# Learned estimates of DFT results for materials that may not exist (not first-principles results)

We ran ML-r²SCAN+rVV10 with HSE06 band edges on Pm-3m SrTl(110) on Fm-3m BaSe(100), fit 2 (remark: this method failed a lab check) and found that its n-type Schottky barrier is 0.31 eV.
When the cubic Cu(100)/tetragonal KN3(100) interface is calculated with ML-r²SCAN+rVV10 with HSE06 band edges (remark: this method failed a lab check), the n-type Schottky barrier is 2.38 eV.
When P-3m1 PtTe2(0001) on Cmcm YBO3(100) is calculated with ML-r²SCAN+rVV10 with HSE06 band edges (remark: this method failed a lab check), the n-type Schottky barrier is 4.37 eV.
When Pm-3m ScPd3(110) on I-42d CdSnP2(110) is calculated with ML-r²SCAN+rVV10 with HSE06 band edges (remark: this method failed a lab check), the n-type Schottky barrier is 0.45 eV.
When the tetragonal Pt2Si(112)/rhombohedral CuGaO2(01-12) interface is calculated with ML-r²SCAN+rVV10 with HSE06 band edges (remark: this method failed a lab check), the n-type Schottky barrier is 1.18 eV.
When I4/mcm Ta2Si(101) on Fd-3m La2Sn2O7(100) is calculated with ML-r²SCAN+rVV10 with HSE06 band edges (remark: this method failed a lab check), the n-type Schottky barrier is 0.38 eV.
When the cubic TiC(100)/orthorhombic InGaN2(110) [wurtzite (10-10)] interface is calculated with ML-r²SCAN+rVV10 with HSE06 band edges (remark: this method failed a lab check), the n-type Schottky barrier is -0.04 eV.
We ran ML-r²SCAN+rVV10 with HSE06 band edges on the tetragonal CoSn2(101)/trigonal Mg3Nb6O11(11-20) interface (remark: this method failed a lab check) and found that its n-type Schottky barrier is 0.62 eV.
When Fm-3m Rh(100) on I23 Bi12SiO20(100) is calculated with ML-r²SCAN+rVV10 with HSE06 band edges (remark: this method failed a lab check), the n-type Schottky barrier is 1.29 eV.
When the cubic RuAl(111)/hexagonal CdS(10-10) interface is calculated with ML-r²SCAN+rVV10 with HSE06 band edges (remark: this method failed a lab check), the n-type Schottky barrier is 0.26 eV.
When the cubic Ta(110)/orthorhombic SrZnO2(001) interface is calculated with ML-r²SCAN+rVV10 with HSE06 band edges (remark: this method failed a lab check), the n-type Schottky barrier is 0.39 eV.
When the orthorhombic Pd2B(110)/monoclinic ZrMo2O8(20-1) interface is calculated with ML-r²SCAN+rVV10 with HSE06 band edges (remark: this method failed a lab check), the n-type Schottky barrier is 0.44 eV.
When Fm-3m NdSe(100) on P-3m1 MgO2H2(0001) is calculated with ML-r²SCAN+rVV10 with HSE06 band edges (remark: this method failed a lab check; 4f levels left out), the n-type Schottky barrier is 2.02 eV.
We ran ML-r²SCAN+rVV10 with HSE06 band edges on the cubic YPt2(110)/cubic PbS(100) interface (remark: this method failed a lab check) and found that its n-type Schottky barrier is -0.03 eV.
We ran ML-r²SCAN+rVV10 with HSE06 band edges on the hexagonal Cr2AlC(0001)/cubic CdF2(110) interface (remark: this method failed a lab check) and found that its n-type Schottky barrier is 0.13 eV.
We ran ML-r²SCAN+rVV10 with HSE06 band edges on Fm-3m Pd(100) on P21/c HfO2(110) (remark: this method failed a lab check) and found that its n-type Schottky barrier is 2.94 eV.
When the hexagonal Ti2AlC(0001)/tetragonal ZnIn2Te4(100) interface is calculated with ML-r²SCAN+rVV10 with HSE06 band edges (remark: this method failed a lab check), the n-type Schottky barrier is 0.92 eV.
We ran ML-r²SCAN+rVV10 with HSE06 band edges on the cubic Ag(100)/tetragonal Zr3GeO8(101) interface (remark: this method failed a lab check) and found that its n-type Schottky barrier is 2.24 eV.
When Pm-3m NdCd(110) on Cm InGa3N4(010) [wurtzite (11-20)] is calculated with ML-r²SCAN+rVV10 with HSE06 band edges (remark: this method failed a lab check; 4f levels left out), the n-type Schottky barrier is 0.39 eV.
We ran ML-r²SCAN+rVV10 with HSE06 band edges on the cubic LuRh2(100)/tetragonal WO3(001) interface (remark: this method failed a lab check) and found that its n-type Schottky barrier is -0.88 eV.
We ran ML-r²SCAN+rVV10 with HSE06 band edges on the monoclinic ZrTe3(001)/orthorhombic Ca2Ge(100) interface (remark: this method failed a lab check) and found that its n-type Schottky barrier is 0.79 eV.
When Pnma ZrPtGe(001) on Pmc21 AlInN2(010) [wurtzite (10-10)] is calculated with ML-r²SCAN+rVV10 with HSE06 band edges (remark: this method failed a lab check), the n-type Schottky barrier is 0.58 eV.
We ran ML-r²SCAN+rVV10 with HSE06 band edges on the cubic NbIr3(100)/tetragonal CuPN2(110) interface (remark: this method failed a lab check) and found that its n-type Schottky barrier is 1.99 eV.
We ran ML-r²SCAN+rVV10 with HSE06 band edges on Fm-3m InTe(100) on P63/mmc LaSeF(0001) (remark: this method failed a lab check) and found that its n-type Schottky barrier is 0.80 eV.